Learned estimates of DFT results for known or invented materials (not calculations)

Crystal & Space group & System & Theory & Remark & Result \\
\hline
In6SbO12 & R-3 & - & ML-r²SCAN & - & Ranganathan–Ostoja-Starzewski anisotropy index 0.31 \\
Mg$_3$Hf$_2$NbN$_6$ & C2/m & - & ML-r²SCAN & - & Debye temperature θ$_D$ 653 K \\
Ag2GaAlS4 & I-4 & Sr on Ag's site, in the growth that favours it most & ML-r²SCAN with HSE06 band edges & further charges may be stable & formation energy E$_f$ of the defect with charge 0 for a Fermi level at the top of the valence band 2.64 eV \\
Ag$_2$GeSeS$_2$ & Cmc2$_1$ & at 300 K & ML-r²SCAN+rVV10 & - & wavenumber below which vibrational modes carry 90% of the heat current 121 cm^-1 \\
C$_{12}$H$_{17}$AlK$_4$O$_{18}$ & P$\bar{1}$ & - & ML-r²SCAN+rVV10 & - & B/G 2.26 \\
Zn2(SO4)(TeO3) & P21 & - & ML-r²SCAN & - & formation enthalpy with spin-orbit coupling -1.54 eV per atom \\
K2PuBr5 & Pnma & - & ML-r²SCAN+U shifted to the HSE06 gap & - & birefringence at 589 nm 0.0212 \\
V$_{14}$Mo$_{14}$O$_{76}$Te & P1 & - & ML-r²SCAN+rVV10 and r²SCAN & - & maximum polar LO phonon wavenumber 1032 cm^-1 \\
TmFe6Si6 & P6/mmm & - & ML-r²SCAN & - & lowest Drude plasma frequency 1.63 eV \\
CsBa$_3$TaO$_6$ & C2/m & - & ML-r²SCAN & - & F$_{vib}$(1000 K) -344 meV atom⁻¹ \\
iron disilicide & Fm$\bar{3}$m & - & ML-r²SCAN & - & imaginary part of the relative permittivity at 633 nm 9.1 \\
Mg$_2$CdAs$_2$S$_6$ & R$\bar{3}$m & - & ML-r²SCAN+rVV10 & - & m$_e$* (∥ ab) 0.29 m_0 \\